Machine-learning estimates, not calculations

| Compound | Case | Theory | Remark | Thermodynamic +1/-1 level above the valence band [eV] |
|---|---|---|---|---|
| monoclinic HfO2 | substitutional Nb on the Hf sublattice beside C replacing a Hf atom | ML-HSE06 | shallow levels aren't counted | 3.93 |